Estimates for ideal, clean interfaces

{"formula": "Ge (100) with a Ca₄P₂O (110) overlayer", "xc": "surrogate r2SCAN+rVV10", "separation work [J/m2]": 1.08}
{"formula": "Pmmn TaNi3(010) on P63/mmc Ru(0001)", "xc": "surrogate r2SCAN+rVV10", "separation work [J/m2]": 5.01}